# A fitted model's guesses for materials that may not exist (not simulated directly)

crystal  space group  case  functional  surface energy [J/m²]
AlScSi₂Ti  Imm2, no. 44  (112) face  ML-r²SCAN  1.46
Li₂PtSn  F4̄3m, no. 216  (111) face  ML-r²SCAN  0.75